Surrogate-model predictions

cubic Fe(110) on rhombohedral Ni₃S₂(10-11) by ML-r2SCAN+rVV10 → W_sep 2.98 J m-2
Im-3m Ta(110) on Fd-3m LuIr2(111) by ML-r2SCAN+rVV10 → W_sep 5.45 J m-2
tetragonal CoPt(001) on tetragonal Mn₂Au(001) by ML-r2SCAN+rVV10 → W_sep 4.38 J m-2
rhombohedral PtTe(0001) on orthorhombic Pt₂Ge₃(100) by ML-r2SCAN+rVV10 → W_sep 1.29 J m-2
cubic SnF₃(110) on cubic ZnTe(110) by ML-r2SCAN+rVV10 → W_sep 0.34 J m-2
orthorhombic NiSi(011) on tetragonal Mn₂Au(001) by ML-r2SCAN+rVV10 → W_sep 3.31 J m-2
hexagonal Ru(10-10) on cubic Rh₂P(111) by ML-r2SCAN+rVV10 → W_sep 3.7 J m-2
cubic Yb(110) on cubic Cu(100) by ML-r2SCAN+rVV10 → W_sep 2.13 J m-2